Estimated by a model fitted to DFT

crystal  functional  remark  result
Lu (10-11) grown on Ba3P4 (110)  estimated r2SCAN+rVV10  this method failed a lab check: work of separation  separation work 2 J/m²
ScPd3 (111) grown on Nb (111)  estimated r2SCAN+rVV10  -  separation work 3.71 J/m²
Ce (111)/HfO2 (−111) (baddeleyite structure)  estimated r2SCAN+rVV10  this method failed a lab check: a work of adhesion's change between two substrates  ideal work of separation (W_sep) 1.91 J/m²
Pd (111) grown on Cu3Au (111)  estimated r2SCAN+rVV10  -  separation work 3.77 J/m²
Rh (100) grown on NaTlO2 (10-14)  estimated r2SCAN+rVV10  this method failed a lab check: work of separation  separation work 1.92 J/m²
V3Si (100) grown on BeTe (110)  estimated r2SCAN+rVV10  this method failed a lab check: work of separation  separation work 1.58 J/m²
Fddd TiSi2(001) on Fm-3m NaF(100)  estimated r2SCAN+rVV10  this method failed a lab check: work of separation  separation work 0.53 J/m²
Pt3Si (11-1) grown on TiSi2 (010) [Fddd]  estimated r2SCAN+rVV10  -  separation work 3.87 J/m²
ZnP2 (001) grown on ferroelectric orthorhombic ZrO2 (100)  estimated r2SCAN+rVV10  -  separation work 0.93 J/m²
Hf5Ge3 (0001) grown on CeO2 (111)  estimated r2SCAN+rVV10  this method failed a lab check: work of separation  separation work 2.73 J/m²
P-3m1 HfS2(0001) on R-3m RbLaS2(10-14)  estimated r2SCAN+rVV10  -  separation work 0.37 J/m²
YScO3 (110) grown on BiTaO4 (010)  estimated r2SCAN+rVV10  -  separation work 1.25 J/m²